Q: What does ML-DFT (r2SCAN) give for the (0 1 -1) facet of CaAg2P2O7 [P-1]?
A: The ionisation energy is 6.3 eV.

Q: What does ML-DFT (r2SCAN) give for the (11-20) facet of ReZr5Ba24Se36 [P-3]?
A: The ionisation energy is 3.4 eV.